Surrogate-model predictions

According to ML-estimated r2SCAN+rVV10, YGa2(0001) grown on HgIn(01-12) has an ideal work of separation of 2.25 J m-2. At the ML-estimated r2SCAN+rVV10 level, C2/m NbSb2(001) on Pm-3m Ni3Ge(110) shows an ideal work of separation of 4.09 J m-2. According to ML-estimated r2SCAN+rVV10, CuBSe2(101) grown on ferroelectric orthorhombic HfO2(210) has an ideal work of separation of 1.28 J m-2. At the ML-estimated r2SCAN+rVV10 level, Si(111) grown on Cu2CdSiSe4(010) shows an ideal work of separation of 1.2 J m-2. According to ML-estimated r2SCAN+rVV10, VRh3(111) grown on WSi2(001) has an ideal work of separation of 4.83 J m-2. According to ML-estimated r2SCAN+rVV10, SrHg(110) grown on Ag(110) has an ideal work of separation of 1.79 J m-2. At the ML-estimated r2SCAN+rVV10 level, Cmcm TaB(111) on P6/mmm AlB2(10-11) shows an ideal work of separation of 3.97 J m-2. At the ML-estimated r2SCAN+rVV10 level, SrTiO3(110) grown on LiCl(100) shows an ideal work of separation of 0.64 J m-2. At the ML-estimated r2SCAN+rVV10 level, Pnma Nb2C(100) on I4/mcm Ta2Si(101) shows an ideal work of separation of 4.07 J m-2. According to ML-estimated r2SCAN+rVV10, LuRh2(110) grown on InP(110) (remark: this method failed a lab check: work of separation) has an ideal work of separation of 2.89 J m-2. According to ML-estimated r2SCAN+rVV10, BaGeF6(01-12) grown on cubic HfO2(110) has an ideal work of separation of 0.99 J m-2. At the ML-estimated r2SCAN+rVV10 level, BaGeF6(01-12) grown on MgWO4(110) shows an ideal work of separation of 1.03 J m-2. At the ML-estimated r2SCAN+rVV10 level, YSe(100) grown on SiC(100) (F-43m) (remark: this method failed a lab check: work of separation) shows an ideal work of separation of 3.41 J m-2. At the ML-estimated r2SCAN+rVV10 level, TiAl(110) grown on Sb2S3(101) (remark: this method failed a lab check: work of separation) shows an ideal work of separation of 1.93 J m-2. According to ML-estimated r2SCAN+rVV10, CoGe2(110) grown on ThN(100) has an ideal work of separation of 2.63 J m-2. According to ML-estimated r2SCAN+rVV10, hexagonal Co(10-10) grown on Ga2AsP(001) [zincblende (100)] (remark: this method failed a lab check: work of separation) has an ideal work of separation of 2.24 J m-2.